Estimates for ideal, clean interfaces

| crystal | theory | separation work [J/m²] |
|---|---|---|
| MgTi2O5(001) (Cmcm) covered by Sr2PdO3(001) (Immm) | ML-predicted r2SCAN+rVV10 | 1.14 |